ML estimates (not simulated directly).

| compound | space group | system | functional | remark | result |
|---|---|---|---|---|---|
| NaLiZnP₂O₇ | P2₁/c | - | ML-r²SCAN | - | hole mass 8.5 m_e |
| La contact to c-BN (001) | - | - | ML-r²SCAN | - | interface energy 1.87 J/m² |
| CuCrSnO₆(101) slab | Pc | - | ML-r2SCAN+U | - | ionization energy 7.33 eV |
| Lu₃Zn/a-Al₂O₃ gate stack | - | - | ML-r²SCAN | a learned potential made the glass | unrelaxed work of separation 3.99 J/m² |
| LiNdBi(101) slab | Pnma | - | ML-r²SCAN | - | work function 3.01 eV |
| Sc2ZrZn5 | Amm2 | - | ML-r²SCAN | - | energy of formation -0.33 eV/atom |
| β-Ga2O3/β-Al1.25Ga0.75O3 on β-AlGaO3(001) | - | - | an ML model of a dielectric-dependent hybrid + SOC | this method failed a lab check | electron barrier from the first layer into the second 1.21 eV |
| K₄ZrO₄(11̄0) slab | P1̄ | - | ML-r²SCAN | - | ionization energy 3.26 eV |
| Cs₄UPaSe₆ | C2/m | - | ML-r2SCAN+rVV10 | - | shear modulus 14.4 GPa |
| Rb₂Na₃Yb₅O₁₀ | P4₂/mnm | - | ML-r²SCAN | without LO-TO splitting | top optical phonon 603 cm-1 |
| InAs₀.₅P₀.₅/Al₀.₃₇₅Ga₀.₆₂₅As₀.₀₆₂₅Sb₀.₉₃₇₅ heterojunction, (001) orientation, at the in-plane lattice constant of In₀.₆₈₇₅Al₀.₃₁₂₅As | - | - | ML-HSE06 + SOC | this method failed a lab check | hole barrier from the first layer into the second -0.74 eV |
| TiCu contact to AlGaN₂ (0001̄) | - | - | ML-r2SCAN with HSE06 band edges | this method failed a lab check | electron barrier 1.27 eV |
| Ti-umbite (K₂TiSi₃O₉·H₂O) | - | (010) slab, from the bulk band edges | ML-r²SCAN | - | ionization energy 6.22 eV |
| Al₃Sc (111)/TaN-terminated Ta₂N (112̄1) interface | - | - | ML-r2SCAN+rVV10 | this method failed a lab check | work of separation 3.08 J/m² |
| U₂Ga₃SbRu₂ | P3̄m1 | - | ML-r²SCAN | - | bulk modulus 115 GPa |
| InAs₀.₈₇₅Sb₀.₁₂₅/In₀.₅Al₀.₅Sb heterojunction, (110) orientation, at the in-plane lattice constant of GaSb | - | - | ML-HSE06 + SOC | this method failed a lab check | electron barrier from the first layer into the second 1.22 eV |
| BaSr₂C₂O₆F₂ | Cmcm | O(F) center | ML-HSE | further charges may be stable | transition level above valence band (+1/0) 0.06 eV |
| Li₂Cu₅Si₄O₁₄ | P1̄ | - | ML-HSE | - | estimated band gap 4.02 eV |
| Sr₂Bi₈F₁₅ | C2/c | - | ML-r²SCAN | - | estimated band gap 0.00 eV |
| Ag₂Zn₃O₄ | Pmmm | - | ML-PBEsol + SOC | - | phonon-limited resistivity at 300 K 39.5 μΩ cm |
| Pb (001)/NaTaO₃ (010) interface | - | - | ML-r2SCAN+rVV10 | this method failed a lab check | work of separation 0.33 J/m² |
| BaCdAs₂O₇ | P1̄ | Ce(As) center | ML-r2SCAN with HSE06 band edges | further charges may be stable | transition level above valence band (+1/0) 1.35 eV |
| Zr₄TiVIr₁₈ | Cm | - | ML-r²SCAN | - | shear modulus 172 GPa |
| Cu2RhO2F | P-1 | - | ML-HSE | - | estimated band gap 1.63 eV |